SnPtO (Imm2, #44) was studied in ML-r²SCAN (remark: without LO-TO splitting), where its highest-frequency Γ mode without LO–TO splitting equals 484 cm-1. YMgB3O7 (Cmme, #67) was studied in ML-r²SCAN (remark: without LO-TO splitting), where its highest-frequency Γ mode without LO–TO splitting equals 1210 cm-1.